All values below are estimates from a machine-learned model of what the named method would give, not calculations or measurements. Some random noise has been added.

ML-predicted r2SCAN+rVV10 puts the relaxed separation work for a film of Nb(110) on Ta2C(0001) (anti-CdI2 structure) with Si at 8.4 atoms per nm² at the interface (remark: this method has passed no lab check, and failed one on pairs that react) at 4.0 J/m2.
Based on ML-predicted r2SCAN, the separation energy per unit area (after relaxation, impurity kept on the side that minimizes the energy) for the Cu(111)-on-Hf-ended aluminium diboride-type HfB2(0001) interface carrying H at 0.15 monolayer coverage (remark: not checked against measurements) is estimated at 3.44 J/m².
Checked the ML-predicted r2SCAN film-substrate work of separation (including relaxation, with the impurity remaining on the surface where it is more stable) for a layer of Al3Sc(111) on a substrate of Al-ended V2AlC(0001) (211 MAX structure) with an amount of Si equivalent to 1/2 ML sandwiched between them (remark: not checked against measurements) and got about 1.6 J/m².
At the ML-predicted r2SCAN level, the interfacial work of separation for the Au(111)/NbN(001) (rock salt structure) interface after the addition of 1.3e15 S atoms per square centimetre (remark: not checked against measurements) is 0.0 J/m2.
Method: ML-predicted r2SCAN+rVV10; property: interfacial work of separation (both surfaces relaxed, impurity retained by the one that binds it more strongly); structure: the W(110)/HfO2(-111) (baddeleyite structure) interface with H at a dose of 1.0e15 cm^-2 (remark: this method failed a lab check: a work of adhesion's change between two substrates); value: 1.1 J/m².
In this work, the relaxed work of adhesion for the Ni(001)/In2O3(110) (bixbyite structure) interface with Cr at 12.4 atoms per nm² (remark: this method failed a lab check: a work of adhesion's change between two substrates) at the ML-predicted r2SCAN+rVV10 level is about 3.66 J/m².
Note on HfO2(-111) (baddeleyite structure) coated with Pt(001), with 1.3e15 atoms/cm² of S at the boundary (remark: not checked against measurements): work of separation with ML-predicted r2SCAN is 0.08 J/m2.
ML-predicted r2SCAN+rVV10 relaxed work of adhesion for Cd(0001)/baddeleyite-type ZrO2(111) with Cl at 10.8 atoms per nm² between film and substrate (remark: this method failed a lab check: a work of adhesion's change between two substrates): 0.59 J/m2.
For baddeleyite-type ZrO2(-111) coated with Re(0001), with O at 7.5 atoms per nm² at the boundary (remark: not checked against measurements), ML-predicted r2SCAN gives the impurity-modified work of separation as 0.9 J/m2.
Using ML-predicted r2SCAN+rVV10, we find that the film-substrate work of separation (including relaxation, with the impurity remaining on the surface where it is more stable) for Ir(001) in contact with ZrSiO4(100) (zircon structure) across an interface containing S at 5.1 atoms per nm² (remark: this method failed a lab check: a work of adhesion's change between two substrates) is 0.4 J/m2.
The work of separation (relaxed, with the impurity staying on whichever surface gives the lower energy) that ML-predicted r2SCAN assigns to Ir(001)/rutile-type IrO2(101) with 12.9 atoms/nm² of S between film and substrate (remark: not checked against measurements) is 0.6 J/m2.
The ML-predicted r2SCAN relaxed separation work (lower of the values for leaving the impurity on the film or on the substrate) for the interface between TiN(001) and Hf-ended SrHfO3(101) (orthorhombic perovskite structure) containing 3.0 atoms of O per square nanometre (remark: not checked against measurements) is about 0.6 J/m².
The ML-predicted r2SCAN+rVV10 number for the relaxed work of adhesion of Sn(100)/fluorite-type CoSi2(111) with 10.7 atoms/nm² of S between film and substrate (remark: this method has passed no lab check, and failed one on pairs that react) is 1.0 J/m².
We report the ML-predicted r2SCAN relaxed interfacial work of separation for Pt(001)/Li-ended γ-LiAlO2-type LiAlO2(101) with 3.2 atoms/nm² of Mn between film and substrate (remark: not checked against measurements) as 1.8 J/m².
When the CoAl(110)/Co-ended FeSi-type CoSi(111) stack with O at an areal density of 9.8 nm^-2 between the layers (remark: this method has passed no lab check, and failed one on pairs that react) is treated with ML-predicted r2SCAN+rVV10, the relaxed interfacial work of separation is about 1.5 J/m2.
For the work of separation after relaxation for corundum-type Al2O3(0001) coated with In(101), with Cl at a dose of 3.8e14 cm^-2 at the boundary (remark: not checked against measurements), the ML-predicted r2SCAN value is 0.93 J/m².
Estimated relaxed separation work (lower of the values for leaving the impurity on the film or on the substrate) for the Al3Sc(111)/IrO2(100) (rutile structure) interface with 9.2e14 B atoms per square centimetre (remark: not checked against measurements) (ML-predicted r2SCAN): about 3.73 J/m².
The interfacial work of separation (both surfaces relaxed, impurity retained by the one that binds it more strongly) obtained with ML-predicted r2SCAN for the Ir(111)/fluorite-type CeO2(111) boundary decorated with a sheet density of 9.0e14 B atoms per cm² (remark: not checked against measurements) is 3.0 J/m2.
